monoclinic Cs2CaUSe4 (cesium calcium uranium selenide) (space group No. 10) was studied in ML-r2SCAN+rVV10, where its density of states effective mass for electrons equals 3.1 m_0.
triclinic Ba2Ni7O18 (barium nickel oxide) (space group No. 2) was studied in ML-r2SCAN+U, where its density of states effective mass for electrons equals 5.6 m_0.
Within ML-r2SCAN+rVV10, orthorhombic Cs4Br3F (space group No. 65) is found to have a density of states effective mass for electrons of 0.39 m_0.
monoclinic CaY3Ti4O12 (calcium yttrium titanium oxide) (space group No. 6) was studied in ML-r2SCAN+U, where its density of states effective mass for electrons equals 2.14 m_0.